Estimates from a network trained on simulations for possibly hypothetical materials (not simulated directly).

Calculations on monoclinic V₂MnS₆ [C2/m, #12] with ML-r²SCAN+rVV10 yield a shear wave velocity of 2.63 km/s.